Near room temperature, the ML-estimated energy gap of CsIn<sub>0.25</sub>W<sub>1.75</sub>S<sub>6</sub> is 1.9 electron volts.
Inset: Ag1 Fe1 La2 S2 Se3; ML-estimated fundamental band gap = 1.73 eV.
Typical value at room temperature, ML-estimated energy gap of Cs<sub>0.05</sub>Mg<sub>0.95</sub>Se: 3.37 eV
The room-temperature ML-estimated band gap of Sc<sub>2</sub>Si<sub>1.75</sub>Ge<sub>0.25</sub>O<sub>7</sub> comes to 5.75 electronvolts.
Assume the ML-estimated band gap of Eu3MnO5 is 2.19 eV.
As for Tl<sub>0.08</sub>Cs<sub>3.92</sub>Cu<sub>3</sub>Bi<sub>9</sub>S<sub>17</sub>, its ML-estimated band gap E_g is 0.82 eV.
Zn<sub>0.44</sub>Hg<sub>0.56</sub>Se; ML-estimated band gap; 0.80 eV
Similarly, the ML-estimated energy gap of CsEuInS<sub>2.13</sub>Se<sub>0.87</sub> is 2.02 electron volts.
As a reference point, NaSb<sub>0.98</sub>As<sub>0.02</sub>F<sub>6</sub> has an ML-estimated band gap of 3.8 eV.
Similarly, the ML-estimated fundamental band gap of Fe2.75Al0.1275Yb0.0225O4 [Fd-3m] is 2.08 electron-volts.
This thesis concerns Sm3ScCrO9, which has an ML-estimated energy gap of 2.03 eV.
The reference value for the ML-estimated band gap of Er1 Fe1 S3 is 0.8 eV.